About these data: all values are estimated by a machine-learned model of the named method and are neither calculated nor measured. Some random noise has been added.

At the surrogate r2SCAN level, the relaxed work of adhesion for the Co(0001)/bixbyite-type Y2O3(110) interface after the addition of 6.3 atoms of O per square nanometre (remark: not checked against measurements) is 1.24 J/m2.
Surrogate HSE06 pairing energy (isolated neutral defects minus neutral pair, positive if bound) for the Mn_i defect paired with an interstitial Cu atom at nearest-neighbour distance in SiGe, ordered as zinc blende (the real alloy is random): about 0.7 eV.
What does surrogate r2SCAN give for the interface segregation energy (referenced to the dopant inside the semiconductor, negative if the best interface site attracts it) of Al at an interstitial site located at the Si(110)/RhSi (FeSi type) boundary (remark: an idealized interface)? -2.80 eV.
Note that the surrogate r2SCAN energy of segregation (dopant at the optimal interface site minus dopant in the semiconductor) for Se substituting for Si at the interface of CaGe on Si(001) (remark: an idealized interface) is about -2.66 eV.
We report the surrogate r2SCAN segregation energy (best interface site versus semiconductor bulk, negative values favour pile-up) for a single Co interstitial at the junction of PtGe2 (CaCl2 type) and Si(110) (remark: an idealized interface) as -1.4 eV.
Surrogate HSE06 puts the defect-defect binding energy for substitutional Cu on the Ge site with the Co_Ge substitutional defect as its nearest neighbour in Ge (remark: all defects neutral) at 0.27 eV.
